Compound; Symmetry; Case; Method; Ionization energy [eV]
AgMnBTe3; Cm; (010) surface, from the bulk band edges; ML-r²SCAN+rVV10; 5.04
monoclinic Fr2 Se3 Th1(201) slab; C2/m, #12; from the bulk band edges; ML-hybrid DFT (HSE06); 4.45
hexagonal Ba2 S1 Te1(10-10) slab; P63/mmc, #194; from the bulk band edges; ML-hybrid DFT (HSE06); 4.76
orthorhombic Ba4 Ge5 P14 Si2(100) slab; Pna21, #33; from the bulk band edges; ML-DFT (r2SCAN); 4.60
monoclinic strontium tellurate(100) slab; P21/c, #14; from the bulk band edges; ML-DFT (r2SCAN); 5.66
LiGeO(PO4); C2/c; (100) surface, from the bulk band edges; ML-DFT (r2SCAN); 7.94
tetragonal Hf1 Li2 O4 Sr1(213) slab; I-42m, #121; from the bulk band edges; ML-hybrid DFT (HSE06); 6.02
monoclinic Pb1 Se4 Sn3(010) slab; Pm, #6; from the bulk band edges; ML-hybrid DFT (HSE06); 4.77
orthorhombic rubidium orthovanadate(301) slab; Pnma, #62; from the bulk band edges; ML-DFT (r2SCAN); 4.85
trigonal Ca1 O6 Si1 Te1(11-20) slab; P312, #149; from the bulk band edges; ML-hybrid DFT (HSE06); 9.14
monoclinic Mo1 O4 Zr1(110) slab; P2/c, #13; from the bulk band edges; ML-r²SCAN+U; 5.65
tetragonal Ba2 Cu1 O6 Te1(001) slab; I4/mmm, #139; from the bulk band edges; ML-hybrid DFT (HSE06); 4.35
tetragonal Ag2 Ca1 Ge1 S4(110) slab; I-4, #82; from the bulk band edges; ML-DFT (r2SCAN); 5.97
AgHgS; C2/m; (20-1) surface, from the bulk band edges; ML-DFT (r2SCAN); 5.63
orthorhombic Na3 Nb1 S4(010) slab; Fdd2, #43; from the bulk band edges; ML-r²SCAN+rVV10; 5.91
K2LiSb3O9; C2/c; (110) surface, from the bulk band edges; ML-DFT (r2SCAN); 6.25
Sr2Cu2HfS5; C2/m; (132) surface, from the bulk band edges; ML-hybrid DFT (HSE06); 5.05
triclinic C8H16CuN8Ni(101) slab; P-1, #2; from the bulk band edges; ML-DFT (r2SCAN); 5.15
BaWO4; I41/a; (112) surface, from the bulk band edges; ML-DFT (r2SCAN); 7.53
C9H17NO6; P21; (001) surface, from the bulk band edges; ML-DFT (r2SCAN); 5.98
cubic F6 Sn1 Ti1(110) slab; Fm-3m, #225; from the bulk band edges; ML-r²SCAN+U; 7.64
cubic Ca6 O8 Tc1(211) slab; Fm-3m, #225; from the bulk band edges; ML-DFT (r2SCAN); 3.94
monoclinic barium antimonate(001) slab; P21/c, #14; from the bulk band edges; ML-DFT (r2SCAN); 6.42
Rb2HgCd2Te4; I222; (110) surface, from the bulk band edges; ML-r²SCAN+rVV10; 4.40